# Learned estimates of DFT results for possibly hypothetical materials (not first-principles results)

Task: estimate the ML-r2SCAN+rVV10 result for Al3Sc(111) bonded to Pb-ended tetragonal perovskite-type PbTiO3(100) (remark: this method failed a lab check).
Answer: ideal work of separation 0.82 J/m^2